Predictions of a model fitted to DFT for possibly hypothetical materials (not simulated directly)

We ran ML-r2SCAN on RbErP2O7 (P2_1/c) (remark: without LO-TO splitting) and found that its highest optical phonon frequency at Γ is 1242 1/cm.

When a Cu2Ti2P2S11(001) slab (Pnma) (from the bulk band edges) is calculated with ML-r2SCAN+rVV10, the ionization energy is 5.95 eV.

We ran ML-r2SCAN+rVV10 on amorphous Ge20Se17Te63 (remark: a learned potential made the glass) and found that its Young's modulus is 18.3 GPa.

We ran ML-r2SCAN with hybrid band edges on the interface between a-Al0.9Sr0.1O0.88N0.38 and GaN (remark: a learned potential made the glass; this method failed a lab check) and found that its ΔE_c (barrier for electrons) is 1.96 eV.